Machine-learning estimates, not calculations

{"formula": "α-quartz silica", "sg": "No. 154", "case": "migration of the As_O–V_O pair, 1- charge state", "xc": "ML-estimated DFT (r2SCAN)", "migration barrier [eV]": 4.59}
{"formula": "tetragonal zirconium dioxide", "sg": "No. 137", "case": "migration of the Be_Zr–V_Zr pair, 6- charge state", "xc": "surrogate DFT (r2SCAN)", "migration barrier [eV]": 2.38}
{"formula": "β-silicon nitride", "sg": "No. 176", "case": "migration of the O_N–V_N pair, 4+ charge state", "xc": "estimated DFT (r2SCAN)", "migration barrier [eV]": 3.45}
{"formula": "rhombohedral LAO", "sg": "No. 167", "case": "interstitial Re (Reᵢ) diffusion, 3+ charge state", "xc": "ML-DFT (r2SCAN)", "migration barrier [eV]": 2}
{"formula": "gallium antimonide", "case": "migration of the Sr_Ga–V_Ga pair, 2+ charge state", "xc": "ML-predicted hybrid DFT (HSE06)", "migration barrier [eV]": 2}
{"formula": "β-gallium(III) oxide", "sg": "No. 12", "case": "migration of the C_Ga–V_Ga pair, 2- charge state", "xc": "ML-estimated DFT (r2SCAN)", "migration barrier [eV]": 2.74}
{"formula": "aluminum arsenide", "case": "interstitial Te (Teᵢ) diffusion, 2+ charge state", "xc": "ML-hybrid DFT (HSE06)", "migration barrier [eV]": 1.56}
{"formula": "gallium arsenide", "case": "migration of the Li_Ga–V_Ga pair, 5- charge state", "xc": "ML-estimated DFT (r2SCAN)", "migration barrier [eV]": 1.77}
{"formula": "4H-silicon carbide", "sg": "No. 186", "case": "migration of the La_Si–V_Si pair, neutral charge state", "xc": "surrogate DFT (r2SCAN)", "migration barrier [eV]": 5.26}
{"formula": "polar orthorhombic hafnia", "sg": "No. 29", "case": "migration of the In_Hf–V_Hf pair, 5- charge state", "xc": "estimated DFT (r2SCAN)", "migration barrier [eV]": 2.32}
{"formula": "MgO", "sg": "Fm-3m", "case": "P migration by the interstitial mechanism, rock-salt, charge +5", "xc": "ML-predicted DFT (r2SCAN)", "migration barrier [eV]": 3.38}
{"formula": "InGaAs2", "sg": "P-4m2", "case": "Al migration by the interstitial mechanism, ordered zinc-blende, charge +1", "xc": "ML-predicted DFT (r2SCAN)", "migration barrier [eV]": 0.94}
{"formula": "rock-salt titanium carbide", "sg": "No. 225", "case": "migration of the Pd_Ti–V_Ti pair", "xc": "ML-DFT (r2SCAN)", "migration barrier [eV]": 4.73}
{"formula": "ZnS", "sg": "F-43m", "case": "Pd migration by the interstitial mechanism, zinc-blende, charge +1", "xc": "estimated DFT (r2SCAN)", "migration barrier [eV]": 0.32}
{"formula": "silicon", "case": "interstitial Sn (Snᵢ) diffusion, 1+ charge state", "xc": "estimated DFT (r2SCAN)", "migration barrier [eV]": 1.04}
{"formula": "fluorite-type calcium fluoride", "sg": "No. 225", "case": "interstitial As (Asᵢ) diffusion, 3+ charge state", "xc": "surrogate hybrid DFT (HSE06)", "migration barrier [eV]": 1.9}